Estimates from a network trained on simulations for known or invented materials (not calculations):

Sr2ZnPt3Ga4 (P-4m2) was studied in ML-r²SCAN, where its root-mean-square Fermi velocity equals 5.99 ×10⁵ m/s.
Within ML-r²SCAN, CaIr2 (Fd-3m) is found to have a root-mean-square Fermi velocity of 3.47 ×10⁵ m/s.
BaMg2Au3 (P6/mmm) was studied in ML-r²SCAN, where its root-mean-square Fermi velocity equals 7.25 ×10⁵ m/s.
Within ML-r²SCAN, Mg2ScIr (I-4m2) is found to have a root-mean-square Fermi velocity of 4.97 ×10⁵ m/s.